# Predictions of a model fitted to DFT for real and hypothetical materials

Within ML-r2SCAN meta-GGA, Ag2MgGeO4 [I-4] is found to have an ion-clamped dielectric constant (r²SCAN) of 4.10. Within ML-r²SCAN with HSE06's shift, glassy B2O3-SiO2-Al2O3 (39.8 mol% B2O3 and 16.4 mol% Al2O3, balance SiO2) (remark: a learned potential made the glass; this method failed a lab check) is found to have an estimated Tauc optical gap of 7.38 eV. Within ML-r²SCAN+rVV10, In27Se57Sn16 glass (remark: a learned potential made the glass) is found to have a Young's modulus of elasticity of 31.3 GPa. The (21-31) surface of HfSn6O8 [R-3] was studied in ML-r2SCAN meta-GGA, where its E_surf equals 0.36 J m⁻².